{"formula": "InCuSiS4", "sg": "I-4", "case": "substitutional Sn on the In site (SnIn)", "xc": "ML-DD-RSH-CAM", "remark": "further charges may be stable", "transition level above valence band (+1/0) [eV]": 2.22}
{"formula": "NiFe2Ga12Gd3", "sg": "P-3m1", "case": "neutral vacancy on the Ni sublattice (VNi), Ni-rich", "xc": "ML-DFT (r2SCAN)", "defect formation energy [eV]": 1.65}
{"formula": "In3Zn2Ac4P2N9", "sg": "C2/c", "xc": "ML-hybrid DFT (HSE06)", "predicted band gap [eV]": 1.62}
{"formula": "TiYGe4", "sg": "Amm2", "xc": "ML-DFT (r2SCAN)", "remark": "without LO-TO splitting", "top optical phonon [cm-1]": 280}
{"formula": "Ti6La9Ra10N9", "sg": "C2/c", "xc": "ML-hybrid DFT (HSE06)", "predicted band gap [eV]": 0.00}
{"formula": "I4/mcm TlInSe2 (100)/R-3c Al2O3 (0001) interface", "xc": "ML-r2SCAN+rVV10 with HSE06 band edges", "valence offset (film less substrate) [eV]": 1.79}
{"formula": "RhGa/AlAs (001) metal-semiconductor junction", "xc": "ML-r2SCAN with HSE06 band edges", "remark": "this method failed a lab check", "electron barrier [eV]": 0.95}
{"formula": "1L-PdSe2 supported on Ir (111)", "xc": "ML-r2SCAN+rVV10 with HSE06 band edges", "remark": "this method failed a lab check", "electron barrier [eV]": 1.06}
{"formula": "ReW5SrCs9O24", "sg": "P1", "xc": "ML-GW (G₀W₀@r2SCAN)", "predicted band gap [eV]": 6.18}
{"formula": "BeSiAsP", "sg": "I2_12_12_1", "xc": "ML-DFT (r2SCAN)", "shear modulus [GPa]": 70}
{"formula": "AlLa2Ca", "sg": "P4/mmm", "xc": "ML-DFT (r2SCAN)", "energy of formation [eV/atom]": -0.17}
{"formula": "film of Zn3Cd on a-Al2O3, with 4.5 O/nm² at the interface", "xc": "ML-DFT (r2SCAN)", "remark": "a learned potential made the glass", "unrelaxed work of separation [J/m²]": 2.66}
{"formula": "GaRh2Si(001)", "sg": "P4/mmm", "xc": "an ML model of the study of adsorption in HSE06 (starting from r2SCAN's structures)", "adsorption energy of CO by HSE06 [eV]": -0.36}
{"formula": "Ir4CrSc2Ge3", "sg": "P4mm", "xc": "ML-DFT (r2SCAN)", "energy of formation [eV/atom]": -0.66}
{"formula": "IrSnBr5", "sg": "P2_1", "xc": "ML-hybrid DFT (HSE06)", "electronic permittivity": 4.26}
{"formula": "Ru3Mn on amorphous HfO2", "xc": "ML-DFT (r2SCAN)", "remark": "a learned potential made the glass", "unrelaxed work of separation [J/m²]": 2.11}